Estimated by a model fitted to DFT

Q: What does ML-predicted r2SCAN+rVV10 give for LaBi (100) on HfIr₃ (111)?
A: The work of separation is 2.56 J/m².

Q: What does ML-predicted r2SCAN+rVV10 give for P63/mmc MoSe2(0001) on Fm-3m Ba2MgWO6(111)?
A: The work of separation is 0.44 J/m².

Task: estimate the ML-predicted r2SCAN+rVV10 result for Ir₃Si (110) on Co₂FeSi (110).
Answer: work of separation 5.14 J/m²

Q: What does ML-predicted r2SCAN+rVV10 give for Cu (110) on BaCu₂Se₂ (001) (remark: this method failed a lab check: work of separation)?
A: The work of separation is 2.18 J/m².

Q: What does ML-predicted r2SCAN+rVV10 give for TiAl₃ (001) on TaAs₂ (201̄)?
A: The work of separation is 2.87 J/m².

Q: What does ML-predicted r2SCAN+rVV10 give for P4/mbm Mo3B2(100) on Fm-3m Cu(111)?
A: The work of separation is 3.98 J/m².

Task: estimate the ML-predicted r2SCAN+rVV10 result for P-3m1 Ta2C(0001) on R-3m GaGeTe(0001) (remark: this method failed a lab check: work of separation).
Answer: work of separation 1.34 J/m²

Task: estimate the ML-predicted r2SCAN+rVV10 result for bcc W (110) on monoclinic Al₂O₃ (100) (remark: this method failed a lab check: work of separation).
Answer: work of separation 0.93 J/m²